Provenance: each value below was estimated by a machine-learned model emulating the named method, and none was calculated or measured. Some random noise has been added.

The ML-predicted HSE06 prediction for the defect-pair binding energy (all species neutral, positive for attraction) of a complex of substitutional La and the B-on-Si substitution at nearest-neighbour separation in silicon is about 1.2 eV.
The predicted overall cluster binding energy (all species neutral, positive when more stable than the fully separated parts) for a complex of one vacancy and two Ge and one Al on adjoining lattice sites in silicon, using ML-predicted HSE06, is 2.23 eV.
The short answer is that the ML-predicted HSE06 pairing energy (isolated neutral defects minus neutral pair, positive if bound) for a defect pair in SiGe, ordered as zinc blende (the real alloy is random) with one Ni atom in place of a host Ge atom next to N at an interstitial site is about 1.5 eV.
For reference, the ML-predicted HSE06 defect binding energy (pair and separate parts all uncharged, positive means bound) for the first-neighbour pair formed by a single Mn atom replacing Si and Cd occupying one Si site in silicon is 0.6 eV.
For the vacancy-centred InMgV cluster in Ge, the vacancy-dopant cluster binding energy (amount by which the neutral cluster lies below all its isolated neutral parts) expected from ML-predicted HSE06 is 2.6 eV.
For the neutral-state binding energy for Pt occupying one Si site immediately neighbouring an interstitial Nb atom in silicon, the ML-predicted HSE06 value is about 1.91 eV.
For the nearest-neighbour pair of a single Fe atom replacing Ge and the Ta_i defect in germanium, the neutral-pair binding energy expected from ML-predicted HSE06 is about 2.72 eV.
The ML-predicted HSE06 data give the total complex binding energy (summed formation energies of the neutral constituents minus that of the neutral cluster) for a vacant site bordered by two Bi and one As in substitutional positions in germanium as 4.95 eV.
What does ML-predicted HSE06 give for the neutral-interstitial binding energy of the Na_i defect added to a complex of one vacancy and four Ga on adjoining lattice sites in Ge? 1.7 eV.
Using ML-predicted HSE06, we find that the complex binding energy (sum of the two neutral formation energies minus that of the neutral pair) for a complex of the Sr-on-Ge substitution and Bi substituting for Si at nearest-neighbour separation in SiGe (F-43m) is 1.7 eV.
